Approximate values from a learned model for possibly hypothetical materials

We ran ML-r²SCAN+rVV10 on melt-quenched amorphous Hf$_{0.68}$Se$_{0.22}$Sb$_{0.1}$ (remark: a learned potential made the glass) and found that its formation energy per atom (E$_{form}$) is -0.6 eV per atom.

When amorphous SiO$_{2}$/HfO$_{2}$ with a mixed-oxide dipole layer (50% Cs, 50% Tl) is calculated with ML-r2SCAN (remark: a learned potential made the glass; this method failed a lab check; the HfO2 is largely crystalline), the threshold voltage shift is -1.72 V.

When the PbSn0.5Ti0.5O3–Ba0.5Sr0.5TiO3 heterointerface, coherently strained to (001)-oriented BiAl0.25Sc0.75O3 is calculated with an ML model of a dielectric-dependent hybrid + spin-orbit coupling (remark: this method failed a lab check), the CBM of the second layer relative to the first layer is -0.5 eV.

When SrF$_{2}$(110) covered by Al(111) is calculated with ML-r²SCAN+rVV10 with HSE06 band edges, the E$_{c}$ − E$_{F}$ at the interface is 2.6 eV.

When Ta5Si3 on CdZnTe2(001) is calculated with ML-r2SCAN, the energy per unit interface area is 1.4 J m-2.

We ran ML-r2SCAN on the Ir_Pt + Pt_Ir antisite pair in Sc$_{2}$IrPtC (space group P4/mmm) (charge: 0) and found that its energy required to interchange two atoms on nearby lattice sites is 1.4 eV.

When Ti$_{4}$C$_{5}$ (space group C2/m) is calculated with ML-PBEsol, the ρ(300 K) is 21 micro-ohm cm.

We ran ML-r²SCAN+rVV10 on melt-quenched amorphous Pb$_{0.75}$Ge$_{0.25}$O$_{1.25}$ (remark: a learned potential made the glass) and found that its formation energy per atom (E$_{form}$) is -1.4 eV per atom.

When GdVO$_{4}$(100)/Mg$_{3}$Nb$_{6}$O$_{11}$(10$\bar{1}$0) is calculated with ML-r²SCAN+rVV10 (remark: this method failed a lab check), the work of separation W$_{sep}$ is 1.8 J m-2.

When ZnSb$_{2}$O$_{6}$(101)/La$_{4}$Ti$_{3}$O$_{12}$(0001) is calculated with ML-r²SCAN+rVV10 (remark: this method failed a lab check), the work of separation W$_{sep}$ is 1.2 J m-2.

We ran ML-r²SCAN with hybrid band edges on the InAs–a-HfZrS$_{4}$ interface (remark: a learned potential made the glass; this method failed a lab check) and found that its conduction-band offset ΔE$_{c}$ (insulator minus the semiconductor) is 2.1 eV.

When Ni$_{2}$B(112) covered by Cd(0001) is calculated with ML-r²SCAN+rVV10 (remark: this method failed a lab check), the work of separation W$_{sep}$ is 2.3 J m-2.

We ran ML-r2SCAN on ZrPdB (space group Cmcm) and found that its formation enthalpy is -0.8 eV per atom.

When Al0.8125Ga0.1875As/InAs0.3125P0.6875 on InP(001) is calculated with ML-HSE06 + spin-orbit coupling (remark: this method failed a lab check), the VBM of the first layer relative to the second layer is 0.0 eV.

When P$_{6}$H$_{17}$GeN$_{3}$S$_{3}$ (space group P4/mmm) is calculated with ML-HSE06, the predicted band gap E$_{g}$ is 3.1 eV.

When the MgS$_{1-x}$Se$_{x}$ (x = 0.5)/MgS$_{0.25}$Se$_{0.5625}$Te$_{0.1875}$ heterojunction, coherently strained to (110)-oriented Cd$_{0.9375}$Mg$_{0.0625}$S is calculated with ML-HSE06 + spin-orbit coupling (remark: this method failed a lab check), the CBM of the second layer relative to the first layer is 0.1 eV.

We ran ML-r2SCAN on the (110) surface of K2VO2F3 (space group Pnma) (from the bulk band edges) and found that its E$_{vac}$ − E$_{VBM}$ is 6.5 eV.

When Zr4N5 (space group C2/m) is calculated with ML-r2SCAN, the formation enthalpy is -1.8 eV per atom.

When CaTaPbO5 (space group P-1) is calculated with ML-r²SCAN+rVV10, the CBM effective mass is 1.3 m0.

When nickel vacancy hopping in NiZr(BO$_{3}$)$_{2}$ (space group R$\bar{3}$) (ion charge: 2, path: the easiest) is calculated with ML-HSE06 on a learned potential's paths, the activation energy for migration is 2.5 eV.

When melt-quenched amorphous silicon calcium boron oxynitride (Si$_{0.74}$Ca$_{0.15}$B$_{0.11}$O$_{0.993}$N$_{0.535}$) is calculated with ML-r2SCAN (remark: a learned potential made the glass), the static k value is 6.8.

When BaRePb$_{7}$SO$_{20}$ (space group P$\bar{1}$) is calculated with ML-HSE06, the predicted band gap E$_{g}$ is 0.8 eV.

When C$_{12}$H$_{12}$N$_{4}$O$_{7}$ (space group P2$_{1}$) is calculated with ML-HSE06, the predicted band gap E$_{g}$ is 3.0 eV.

When La$_{6}$CuU$_{2}$O$_{13}$Br$_{5}$(10$\bar{1}$) (space group P$\bar{1}$) is calculated with an ML model of the study of adsorption in HSE06+D4 (starting from r²SCAN+rVV10's structures), the adsorption energy of hydrogen from HSE06 with the D4 dispersion correction is -0.5 eV.

We ran ML-r2SCAN on a dilute Co solute in Au (space group Fm-3m) and found that its solution enthalpy referenced to the pure solute element is 0.6 eV.

When CsSH (cesium hydrogen sulfide) (space group Cmcm) is calculated with ML-r2SCAN, the m$_{h}$* is 1.5 m0.

When amorphous As46Sb10Se44 is calculated with ML-HSE06 (remark: a learned potential made the glass), the predicted band gap excluding tail states is 1.9 eV.

When β-Al0.5In0.25Ga1.25O3/β-Al1.25In0.5Ga0.25O3 on β-Al0.75In0.25GaO3(010) is calculated with an ML model of a dielectric-dependent hybrid + spin-orbit coupling (remark: this method failed a lab check), the VBM of the first layer relative to the second layer is 0.2 eV.

When Si$_{2}$N$_{2}$O(010) covered by La(111) is calculated with ML-r²SCAN+rVV10 (remark: this method failed a lab check), the work of separation W$_{sep}$ is 2.8 J m-2.

When O migration by the vacancy mechanism in SrTa4O11 (space group P6322) (charge: -2, path: the easiest) is calculated with ML-r²SCAN on a learned potential's paths, the activation energy for migration is 0.6 eV.

When Na$_{2}$CaP$_{2}$O$_{7}$ (disodium calcium diphosphate) (space group P$\bar{1}$) is calculated with ML-HSE06, the predicted band gap E$_{g}$ is 6.9 eV.

When BaPdCu (space group P$\bar{6}$m2) is calculated with ML-r2SCAN, the formation enthalpy is -0.3 eV per atom.